{"compound": "orthorhombic Ba2FeInS5", "space_group": "Pnma, no. 62", "method": "ML-r²SCAN+U", "largest atomic moment [μB]": 3.71}
{"compound": "orthorhombic AsDy2O7Sc", "space_group": "Imma, no. 74", "method": "ML-r2SCAN meta-GGA", "cohesive energy [eV/atom]": 6.39}
{"compound": "orthorhombic NbNi", "space_group": "Cmcm, no. 63", "method": "ML-r2SCAN meta-GGA", "mean phonon frequency [cm-1]": 177}
{"compound": "hexagonal AgCd8Na2Se10Zr2", "space_group": "P-6m2, no. 187", "method": "ML-r2SCAN meta-GGA", "interband ε2 (0.75 eV)": 2.09}